Neural-network predictions for possibly hypothetical materials (not calculations):

cubic AlP(110) with an orthorhombic PrScO3(001) overlayer was studied in ML-r2SCAN+rVV10 (remark: this method failed a lab check), where its work of separation per unit area equals 2.10 J/m^2.
Diffusion of interstitial tellurium in Hg2Mg3Sr35Te40 (space group P4/mbm) (path: the easiest) was studied in ML-r2SCAN+rVV10 on a learned potential's paths, where its diffusion energy barrier equals 0.49 eV.
Within ML-r2SCAN with HSE06 band edges, the W(Ta) defect in TaAg7S6 (space group Pc) (remark: further charges may be stable) is found to have a (0/-) CTL above the VBM of 1.74 eV.
Within ML-HSE, SbIn17Mo3O36 (space group P1) is found to have a predicted electronic band gap of 2.01 eV.
Within ML-GGA-PBEsol, Al3Sc9Sr12Sb16 (space group F-43m) is found to have a predicted electronic band gap of 0.00 eV.
Ga2Pt2ScCa (space group P-3m1) was studied in ML-r²SCAN, where its E_f equals -1.06 eV/atom.
Within ML-GW (G₀W₀@r2SCAN), calcium perchlorate (space group P-3) is found to have a predicted electronic band gap of 10.45 eV.
B-type pentoxide-structured Nb2O5(100) with an AgMg(110) overlayer was studied in ML-r2SCAN+rVV10 with HSE06 band edges, where its n-SBH equals 0.35 eV.
Within ML-r2SCAN+rVV10, RuK2ONI5 (space group Pnma) is found to have a predicted electronic band gap of 1.54 eV.
Within ML-DD-RSH-CAM, the Sn(In) defect in AlInZnO4 (space group Cmcm) (remark: further charges may be stable) is found to have a (+/0) CTL above the VBM of 4.82 eV.
LaZrZn2Ag2 (space group C2/m) was studied in ML-r²SCAN, where its E_f equals -0.24 eV/atom.
a film of tetragonal In(110) on tetragonal RuIn3(001) was studied in ML-r2SCAN+rVV10 with HSE06 band edges (remark: this method failed a lab check), where its n-SBH equals 0.24 eV.
A dilute S solute in Al (space group P63/mmc) was studied in ML-r²SCAN, where its solution energy E_sol (elemental solute reference) equals 0.77 eV.
Within ML-r²SCAN, PtGa2 on top of β-Ga2O3(100) is found to have an energy per unit interface area of 1.34 J/m^2.
Within ML-r²SCAN, CdLuCsTe3 (space group Cmcm) is found to have a B_0 of 19.4 GPa.
mercury titanate (space group C2/c) was studied in ML-HSE, where its predicted electronic band gap equals 3.62 eV.
amorphous Te-Bi-O (cation ratio Te:Bi = 53:47) was studied in ML-r2SCAN+rVV10 (remark: a learned potential made the glass), where its per-atom formation energy equals -1.23 eV/atom.
Within ML-HSE, Np2Rb3K3F12 (space group P21/c) is found to have an ε_∞ of 2.08.
Within ML-r²SCAN, In5Ge3S (0001) (space group P63/mcm) is found to have a WF of 4.11 eV.
Within ML-HSE06 with spin–orbit coupling, the Hg0.3125Zn0.6875Se0.5625Te0.4375/In0.5Al0.5As heterojunction on GaAs(001) (remark: this method failed a lab check) is found to have a barrier height for holes going from the first layer to the second layer of 0.20 eV.
Bi2Ba3Te6 (01-12) (space group R-3c) was studied in ML-r²SCAN, where its VBM depth below vacuum equals 4.66 eV.
Within ML-r²SCAN, Fe14Zn35BeMnSr7 (space group Pm) is found to have a predicted electronic band gap of 0.00 eV.
The N(Ge) defect in lithium orthogermanate (space group Cmcm) was studied in ML-HSE (remark: further charges may be stable), where its (0/-) CTL above the VBM equals 3.71 eV.
Within ML-r2SCAN+rVV10 with HSE06 band edges, a film of TiSi2(010) [Cmcm] on cubic NaCl(100) (remark: this method failed a lab check) is found to have an n-SBH of 1.40 eV.
amorphous La96Hf4 oxide was studied in ML-r2SCAN+rVV10 (remark: a learned potential made the glass), where its dens. equals 6.33 g/cm3.
VPbCsSe4 (space group P21/c) (temperature: 300) was studied in ML-r2SCAN+rVV10, where its direction-averaged phonon thermal conductivity of the isotopically pure crystal at 300 K from the Boltzmann transport equation with r2SCAN equals 0.315 W/(m K).
Bi5Sb3 (space group P63/mcm) was studied in ML-r2SCAN+rVV10, where its B_0 equals 40.9 GPa.
N on Ge's site in AlGeS3 (space group R-3) was studied in ML-r2SCAN+rVV10 with HSE06 band edges (remark: further charges may be stable), where its (0/-) CTL above the VBM equals 1.49 eV.
amorphous Si-Zr-Al-O (cation ratio Si:Zr:Al = 63:25:12) was studied in ML-r2SCAN+rVV10 (remark: a learned potential made the glass), where its per-atom formation energy equals -3.13 eV/atom.
Sb3Sc on an a-HfO2 substrate was studied in ML-r²SCAN (remark: a learned potential made the glass), where its work of separation with slabs frozen at the interface geometry equals 1.76 J/m^2.
Within ML-r2SCAN+U, NaFePO4 (space group Pnma) (remark: without LO-TO splitting) is found to have a maximum zone-center phonon frequency (no LO-TO splitting) of 1115 cm^-1.
Within ML-r2SCAN+rVV10, Pt(001) on WO3(−101) (monoclinic tungsten trioxide structure) (remark: this method failed a lab check) is found to have an interface separation energy of 0.58 J/m^2.